About these data: all values are estimated by a machine-learned model of the named method and are neither calculated nor measured. Some random noise has been added.

Evaluating the binding energy (positive if they attract) (between neutral defects) for the Au_i–Va_O complex in sinoite (Si2N2O) with surrogate hybrid DFT (HSE06) gives 4.55 eV.
Applied to a sulfur–cobalt defect pair (Sᵢ–Coᵢ) in baddeleyite (zirconia), surrogate hybrid DFT (HSE06) gives the pairing energy for neutral defects (positive = bound) as about 2.9 eV.
Checked the surrogate hybrid DFT (HSE06) binding energy (neutral defects, energy cost of separating the pair) for an O–C defect pair (O_{i}–C_{Ga}) in beta-gallia and got about 2.2 eV.
Within the surrogate hybrid DFT (HSE06) approximation, the pairing energy (neutral defects, isolated defects minus complex) for H on N's site next to interstitial S in h-BN (P63/mmc) takes the value 6.4 eV.
Based on surrogate hybrid DFT (HSE06), the binding energy (positive if they attract) (between neutral defects) for the Co–F complex (Co_i–F_i) in BN (F-43m) is estimated at 4.7 eV.
As for an O–Au defect pair (O<sub>i</sub>–Au<sub>Si</sub>) in alpha-quartz SiO<sub>2</sub> (P3<sub>2</sub>21, no. 154), the pairing energy for neutral defects (energy cost of separating the pair) with surrogate hybrid DFT (HSE06) comes out at 2.3 eV.
Based on surrogate hybrid DFT (HSE06), the binding energy (energy released when two neutral defects form a neutral pair) for a defect pair in MoSe₂ monolayer with the V_Mo defect next to a vacancy left by a missing Mo atom is estimated at about 1.5 eV.
Surrogate hybrid DFT (HSE06) puts the pairing energy (positive if bound) for neutral pair from neutral constituents for the (As_In–W_i) defect complex in zinc-blende InP at 2.0 eV.
